Estimates, from a fitted model

Columns: ML-estimated Debye temperature [K]; ML-estimated enthalpy of formation [eV atom⁻¹]
Rh$_3$Ge$_{6.72}$Zn$_{0.28}$, 363 -0.36
BaCl0.98I0.02F, 248 -3.64
InCoTb [#189], 265 -0.39
CaMg2P2, 470 -1.12
LuPd$_{2.7}$Au$_{0.3}$, 270 -0.86
CeNbAs3, 282 -0.99
Ca$_{0.56}$Sr$_{0.44}$Pd$_3$P [#62], 230 -0.85
Na$_{0.46}$Ca$_{0.54}$Cu$_3$Ru$_4$O$_{12}$, 525 -1.22
Ce$_3$HfSb$_2$Bi$_3$, 182 -0.98
Zr$_{0.3}$Er$_{3.7}$Ga$_{12}$Pd [#229], 316 -0.57
LaHCO4, 404 -2.44
MgCu, 341 -0.10
CoS$_{1.87}$In$_{0.08}$, 420 -0.53
AgCaSi [P63/mmc], 316 -0.40
Ge8ErFe4, 399 -0.25
ErHfAl, 258 -0.36